# Neural-network predictions for materials that may not exist

Q: What does ML-DFT (r2SCAN) give for the silver chromium plutonium oxide AgCrPuO6 [#166] (remark: without LO-TO splitting)?
A: The highest phonon wavenumber at q = 0 (without LO–TO splitting) is 703 cm^-1.

Q: What does ML-DFT (r2SCAN) give for the magnesium cobalt chromium sulfide Mg2CoCr3S8 [#166] (remark: without LO-TO splitting)?
A: The highest phonon wavenumber at q = 0 (without LO–TO splitting) is 393 cm^-1.

Task: estimate the ML-DFT (r2SCAN) result for Th2S3F2 [Ia-3d] (remark: without LO-TO splitting).
Answer: highest phonon wavenumber at q = 0 (without LO–TO splitting) 381 cm^-1

Task: estimate the ML-hybrid DFT (HSE06) result for TlNa(CrO4)2 [C2/m] (remark: without LO-TO splitting).
Answer: highest phonon wavenumber at q = 0 (without LO–TO splitting) 1031 cm^-1